Estimated by a model fitted to DFT

3C-SiC, B_Si-Lu_C pair
functional: estimated HSE06
remark: shallow levels aren't counted
energy of the 0/-1 transition below the conduction band bottom: 0.25 eV

monoclinic HfO2, In on Hf's site next to interstitial Co
functional: ML-estimated HSE06
remark: shallow levels aren't counted
transition level below conduction band (+2/+1): 4.07 eV